Compound & Space group & Functional & Interband ε2 (1 eV) \\
\hline
CaYCu4P4 & P4/mmm & ML-r2SCAN & 11.7 \\